Formula  Space group  Case  Theory  Remark  Result
In2AsP  R3m  As on In's site, in the growth that favours it most  ML-r²SCAN with HSE06 band edges  further charges may be stable  formation energy (E_F = E_g/2) 1.29 eV
cubic ordered AlSb0.125P0.875  F-43m  P_{Sb} center, defect formation energy minimized over growth conditions  ML-r²SCAN+rVV10 with HSE06 band edges  further charges may be stable  formation energy (E_F = E_g/2) -0.26 eV
monoclinic barium trimolybdate  P2_1/c  S_{O} center, defect formation energy minimized over growth conditions  ML-r²SCAN with HSE06 band edges  further charges may be stable  formation energy (E_F = E_g/2) 2.29 eV
tetragonal copper aluminum disulfide  I-42d  Cr_{Cu} center, defect formation energy minimized over growth conditions  ML-r²SCAN with HSE06 band edges  further charges may be stable  formation energy (E_F = E_g/2) 1.34 eV
cubic ordered Mg0.25Hg0.75S  P-43m  S_{Hg} center, defect formation energy minimized over growth conditions  ML-r²SCAN+rVV10 with HSE06 band edges  further charges may be stable  formation energy (E_F = E_g/2) 1.72 eV
tetragonal CuHg2InSe4  I-4  N_{Se} center, defect formation energy minimized over growth conditions  ML-r²SCAN+rVV10 with HSE06 band edges  further charges may be stable  formation energy (E_F = E_g/2) 3.55 eV
orthorhombic Sr2In2O5  Ima2  Cl_{O} center  an ML model of the study of a defect (r²SCAN+rVV10, against HSE06's band edges)  further charges may be stable  energy of formation of the defect with the Fermi energy at the gap centre, in the growth limit that favours it 0.91 eV
LaBiO3  R3c  F on O's site  an ML model of the study of a defect (r²SCAN, against HSE06's band edges)  further charges may be stable  energy of formation of the defect with the Fermi energy at the gap centre, in the growth limit that favours it 0.34 eV
orthorhombic magnesium aluminate  Pnma  H_{i} center  an ML model of the study of a defect (r²SCAN, against HSE06's band edges)  further charges may be stable  energy of formation of the defect with the Fermi energy at the gap centre, in the growth limit that favours it 2.18 eV
9R-barium metasilicate  -  La_{Ba} center, defect formation energy minimized over growth conditions  ML-r²SCAN with HSE06 band edges  further charges may be stable  formation energy (E_F = E_g/2) -0.80 eV
cubic ordered Ga0.875Al0.125As  F-43m  Si_{Al} center, defect formation energy minimized over growth conditions  ML-r²SCAN with HSE06 band edges  further charges may be stable  formation energy (E_F = E_g/2) 0.32 eV
Rb3In2Sb3  Cmcm  Ag on In's site  an ML model of the study of a defect (r²SCAN, against HSE06's band edges)  further charges may be stable  energy of formation of the defect with the Fermi energy at the gap centre, in the growth limit that favours it 0.74 eV